Machine-learning estimates, not calculations

ML-estimated HSE predicts that Cu in an interstitial position paired with substitutional Zr on the Hf site in orthorhombic Hf1 O2 (space group Pca2$_{1}$, No. 29) has a binding energy (positive if they attract) (between neutral defects) of 0.15 eV.